1. cubic sodium chloride (100)/hexagonal boron nitride (0001): ML-r²SCAN+rVV10 (remark: this method failed a lab check) work of separation 0.24 J/m²
2. NiAuAl2 in P-3m1: ML-r2SCAN energy of formation -0.49 eV per atom
3. SrGaAlS4 in P4/nbm, interstitial H, in the growth that favours it most: ML-r²SCAN with HSE06 band edges (remark: further charges may be stable) formation energy with Fermi level in mid gap 1.59 eV
4. La5MgZn3Ga4Hg in P4/mmm: ML-r²SCAN+rVV10 bulk modulus 59 GPa
5. orthorhombic GaNOZn(111) surface in Pca2_1: ML-r²SCAN+rVV10 ionization potential 5.80 eV
6. monoclinic Co3La3Mn2O16 in P2_1/c: ML-r²SCAN+U+rVV10 estimated band gap 0.58 eV
7. tetragonal B3C3La(121) surface in P4/m: ML-r2SCAN ionization potential 3.68 eV
8. tetragonal Ag2CdTi2W4 in I4/mmm: ML-r2SCAN estimated band gap 0.00 eV